Surrogate-model predictions

We ran ML-predicted HSE06 on Ni hopping via vacancies in GaN (P63mc) (wurtzite, on Ga's site, paired with a vacancy of Ga, charge -3) and found that its migration barrier is 2.08 eV.